ML-DFT (r2SCAN) predicts that Rh₅Ru₂Sn₃Y₂ [P3, trigonal] has a predicted bandgap energy of 0.00 eV.

ML-r2SCAN+rVV10 predicts that C₅H₆N₂OS [P2₁/c, monoclinic] has a predicted bandgap energy of 3.07 eV.

ML-DFT (r2SCAN) gives MgPdSr₃ [Cm, monoclinic] a predicted bandgap energy of 0.00 eV.

ML-DFT (r2SCAN) gives Hf₃Mn₄Si₄ [I4̄3m, cubic] a predicted bandgap energy of 0.00 eV.